Estimates, from a fitted model

# ML-estimated band gap [eV]; ML-estimated highest zone-center phonon frequency [cm^-1]
ZnSc2S1.64Se2.36 | 1.60 340
ZrSe1.9S0.1 | 1.11 280
ZrS₁.₉Te₀.₁ | 1.39 340
SrAg₂GeSe₄ | 1.38 270
CsPb₀.₃₉Sn₀.₆₁I₃ | 1.31 110
Ta₂ScH₀.₀₈N₀.₉₂O₅ | 2.79 1000
Lu0.6Nd0.4VO4 [I41/amd] | 3.60 910
Zr₀.₉₄Re₀.₀₆Br₃.₂₃ [No. 193] | 1.17 280
Cu₂CdGeS₀.₃Se₃.₇ [No. 31] | 1.36 330
Li₂P₂NiO₇ | 5.09 1200
InAs₀.₃₈Sb₀.₆₂ [No. 216] | 0.11 210
Bi2Se2O | 0.64 390
Cu₀.₇Ag₀.₃I | 2.93 140
NiO12 | 2.41 1400
Ba4GaAgS6 | 2.86 350
In₅Cd₄KSe₁₂ | 1.70 250
LaCaGe₄N₇ | 3.37 890
Zn₃Sb₁.₈P₀.₂ | 0.52 250
Tl3Cu0.4Hg0.6Br5 | 1.89 190
Ba3SnIr2S8 | 1.33 390
Fe2W2.75Mo0.25O8 [P63mc] | 1.07 810
Zn3S4 [C2/m] | 2.24 390
AlCsS₂ | 4.70 520
Rb₂Hg₂Pt₀.₅Pd₀.₅Cl₈ | 2.36 360
BeBa₂Si₂O₇ | 6.97 1100
Ag0.02N0.98NbO0.89 [P21/c] | 2.07 800
CoCa₃Sb₂O₉ | 2.84 740
LaRb₂As₂S₇ | 2.32 440
Rb9V7GeS20 | 1.20 510
Br4.8Cl1.2Mn4O | 4.47 450
NbSe₁.₄S₀.₆Br₂ | 1.38 420
Ca₀.₈Ba₀.₂ZnSO | 3.79 600